A fitted model's guesses (not calculations)

When Sb on the Te site (Sb_Te) in SrCuTeF (space group P4/nmm, no. 129) (optimal growth conditions for forming the defect) is calculated with ML-r²SCAN with HSE06 band edges (remark: further charges may be stable), the formation energy ΔE_f with the Fermi level at the center of the bandgap is 0.78 eV.

When Sc on Zn's site in Ag2ZnSiTe4 (space group I-4) (in the growth that favours it most) is calculated with ML-r²SCAN+rVV10 with HSE06 band edges (remark: further charges may be stable), the formation energy ΔE_f with the Fermi level at the center of the bandgap is 1.47 eV.

We ran ML-r²SCAN with HSE06 band edges on a vacancy on the Te sublattice (V_Te) in IrAsTe (space group P2₁3, no. 198) (optimal growth conditions for forming the defect) (remark: further charges may be stable) and found that its formation energy ΔE_f with the Fermi level at the center of the bandgap is 3.44 eV.

When F on the Se site (F_Se) in K₇RbHf₄Se₁₂ (space group P2₁/m, no. 11) (optimal growth conditions for forming the defect) is calculated with ML-r²SCAN+rVV10 with HSE06 band edges (remark: further charges may be stable), the formation energy ΔE_f with the Fermi level at the center of the bandgap is 0.13 eV.

When a native H interstitial (Hᵢ) in Sr(OH)Cl (strontium hydroxide chloride) (space group Pnma, no. 62) (optimal growth conditions for forming the defect) is calculated with ML-r²SCAN with HSE06 band edges (remark: further charges may be stable), the formation energy ΔE_f with the Fermi level at the center of the bandgap is 0.98 eV.

When N on the S site (N_S) in Sr₃Al₂S₆ (space group I4/mmm, no. 139) (optimal growth conditions for forming the defect) is calculated with ML-r²SCAN with HSE06 band edges (remark: further charges may be stable), the formation energy ΔE_f with the Fermi level at the center of the bandgap is 2.33 eV.

When Fe on the Zn site (Fe_Zn) in CuZn₂AlS₄ (space group I4̄2m, no. 121) (optimal growth conditions for forming the defect) is calculated with ML-r²SCAN with HSE06 band edges (remark: further charges may be stable), the formation energy ΔE_f with the Fermi level at the center of the bandgap is 0.06 eV.

When interstitial N in Ca2RuI (space group R-3m) is calculated with an ML model of the study of a defect (r²SCAN+rVV10, against HSE06's band edges) (remark: further charges may be stable), the defect formation energy at mid-gap under the most favorable growth conditions is 1.62 eV.